ML estimates for known or invented materials (not simulated directly)

Calculations on the (010) Mn1 N4 Ta3 surface in Cmcm, orthorhombic with ML-r²SCAN yield a surface energy σ of 1.9 J m⁻².

Calculations on the (101) surface of Ac2TiO5 in Pnma with ML-r²SCAN yield an ionization energy of 5.3 eV.

Calculations on B12 La2 Nb1 Ti1 Zr2 in R3m, rhombohedral with ML-r²SCAN yield a resistivity ρ at 300 K of 14 uOhm cm.

With ML-r²SCAN, we obtain for Ag15 Al6 Ca1 O13 Se2 U1 in C2/m, monoclinic (remark: without LO-TO splitting) a maximum zone-center phonon frequency (no LO-TO splitting) of 732 cm-1.

With ML-r²SCAN, we obtain for the (110) Mg1 Ru3 Y4 surface in P4/mmm, tetragonal a work function φ of 3.5 eV.

With ML-r²SCAN, we obtain for silicon aluminum yttrium oxynitride glass (Si$_{0.66}$Al$_{0.19}$Y$_{0.15}$O$_{0.767}$N$_{0.708}$) (remark: a learned potential made the glass) a dielectric constant κ (static) of 9.

With ML-r2SCAN+rVV10, we obtain for K3 Se4 in C2, monoclinic a modulus of rigidity of 8 GPa.

With ML-r²SCAN, we obtain for the (001) surface of LiMgRhGe in Pnma a surface energy σ of 1.0 J m⁻².